Rough figures, taken from calculations and perturbed at random.

Applied to the junction between AlxGa1−xSb (x = 0.375) and GaSb on GaSb(001), approximate HSE06+SOC gives the E_c(GaSb) - E_c(Al0.375Ga0.625Sb) as -0.28 eV.
With the approximate HSE06+SOC functional, the E_c(InAs0.9375P0.0625) - E_c(InAs0.75P0.25) for InAs0.75P0.25/InAs0.9375P0.0625 on GaSb(001) works out to about 0.02 eV.
The approximate HSE06+SOC result for the E_c(Al0.875Ga0.125Sb) - E_c(GaAs0.0625Sb0.9375) of the junction between GaAs1−xSbx (x = 0.9375) and AlxGa1−xSb (x = 0.875) on AlSb(110) is 0.84 eV.
The E_c(Al0.125Ga0.875P0.6875Sb0.3125) - E_c(ZnS0.375Se0.3125Te0.3125) for the junction between ZnS0.375Se0.3125Te0.3125 and Al0.125Ga0.875P0.6875Sb0.3125 on GaAs(110) (remark: this method failed a lab check: barrier for electrons), according to approximate HSE06+SOC, is about 0.00 eV.
Approximate HSE06+SOC | the junction between In0.3125Al0.5625Ga0.125P and InxAl1−xP (x = 0.1875) on GaAs(001) | E_c(In0.1875Al0.8125P) - E_c(In0.3125Al0.5625Ga0.125P) | about -0.2 eV
Entry for the junction between Hg0.3125Zn0.3125Cd0.375S0.1875Se0.8125 and Cd0.0625Mg0.9375S0.75Te0.25 on InP(001): approximate HSE06+SOC E_c(Cd0.0625Mg0.9375S0.75Te0.25) - E_c(Hg0.3125Zn0.3125Cd0.375S0.1875Se0.8125) = 2.04 eV.
Modelling the junction between Si and Si1−xGex (x = 0.15625) on Si0.5Ge0.5(001) with approximate HSE06+SOC, one finds that the E_c(Si0.84375Ge0.15625) - E_c(Si) is -0.16 eV.
The approximate HSE06+SOC E_c(InP) - E_c(In0.8125Ga0.1875As0.3125P0.6875) for the junction between In0.8125Ga0.1875As0.3125P0.6875 and InP on InP(110) is about 0.1 eV.
If approximate HSE06+SOC is used for the junction between Zn0.6875Mg0.3125S0.625Te0.375 and ZnxCd1−xS (x = 0.4375) on GaAs(001), the resulting E_c(Zn0.4375Cd0.5625S) - E_c(Zn0.6875Mg0.3125S0.625Te0.375) is about -0.79 eV.
For the E_c(InAs) - E_c(In0.25Ga0.75As0.25Sb0.75) for the junction between In0.25Ga0.75As0.25Sb0.75 and InAs on GaSb(110), the approximate HSE06+SOC value is about -0.85 eV.
